CaAu2Fe3 in C2/m | ML-DFT-r2SCAN | reflectance (λ = 633 nm): 58.7 %
Mg2RhPt in P4/mmm | ML-DFT-r2SCAN | reflectance (λ = 633 nm): 66.7 %
BeSc2Te4 in Fd-3m | ML-r2SCAN+rVV10 | reflectance (λ = 633 nm): 36.5 %
Hf3Ni2Ga3 in C2/m | ML-DFT-r2SCAN | reflectance (λ = 633 nm): 53.9 %
La7Pd2Ir2 in Imm2 | ML-DFT-r2SCAN | reflectance (λ = 633 nm): 56.1 %
HfAuPd2 in Pmmn | ML-DFT-r2SCAN | reflectance (λ = 633 nm): 46.4 %
Sn2Ge2Bi in I4/mmm | ML-DFT-r2SCAN | reflectance (λ = 633 nm): 81.0 %
Zr2Ta2Ru in I4/mmm | ML-DFT-r2SCAN | reflectance (λ = 633 nm): 55.9 %
Mg2AlZn8Ag3Au4 in Amm2 | ML-DFT-r2SCAN | reflectance (λ = 633 nm): 73.4 %
SrFePt2 in P4/mmm | ML-DFT-r2SCAN | reflectance (λ = 633 nm): 57.0 %
Pr2Co2Mg in Immm | ML-DFT-r2SCAN | reflectance (λ = 633 nm): 58.0 %
GaPd5Sn in P4/mmm | ML-DFT-r2SCAN | reflectance (λ = 633 nm): 64.3 %
Ho6Ta5Ge6Os3W2 in P4mm | ML-DFT-r2SCAN | reflectance (λ = 633 nm): 49.1 %
Zr8Ta3Cr9Si4 in P-43n | ML-DFT-r2SCAN | reflectance (λ = 633 nm): 57.0 %
Zr5Ni2Sn2 in Cmce | ML-DFT-r2SCAN | reflectance (λ = 633 nm): 49.8 %
CaRh6In5 in Cmmm | ML-DFT-r2SCAN | reflectance (λ = 633 nm): 51.8 %
Ga8Ag4SnPd4 in Cmmm | ML-DFT-r2SCAN | reflectance (λ = 633 nm): 74.1 %
HfMg10Zr3Cu6Ir8 in P4/mmm | ML-DFT-r2SCAN | reflectance (λ = 633 nm): 59.0 %
HfS in P63/mmc | ML-DFT-r2SCAN | reflectance (λ = 633 nm): 52.8 %
Ca2LaPd in Pnma | ML-DFT-r2SCAN | reflectance (λ = 633 nm): 62.9 %
Sr2Ag2Sn in P4/mbm | ML-DFT-r2SCAN | reflectance (λ = 633 nm): 57.2 %
SrMg7Zn8Ni3Ir3Pt3 in Cm | ML-DFT-r2SCAN | reflectance (λ = 633 nm): 63.4 %
YMg3Pd3 in P63/m | ML-DFT-r2SCAN | reflectance (λ = 633 nm): 69.8 %
AuCo2 in I4/mmm | ML-DFT-r2SCAN | reflectance (λ = 633 nm): 67.7 %